Values estimated by a neural network for possibly hypothetical materials

[ML-r2SCAN+rVV10] Bi3YS6 (space group P2_1/m, #11): isotope-pure κ_ph at T = 300 K, averaged over directions (BTE, r2SCAN) = 1.4 W m-1 K-1
[ML-r2SCAN+rVV10] InSc3Se6 (space group R3m, #160), at 300 kelvin: isotope-pure lattice thermal conductivity (LTC) = 4 W m-1 K-1
[ML-r2SCAN+U] GaNiCaSrO5 (space group C2, #5), at 300 kelvin: isotope-pure lattice thermal conductivity (LTC) = 4 W m-1 K-1
[ML-DFT (r2SCAN)] TaLa3O7 (space group Pnma, #62): isotope-pure κ_ph at T = 300 K, averaged over directions (BTE, r2SCAN) = 2.0 W m-1 K-1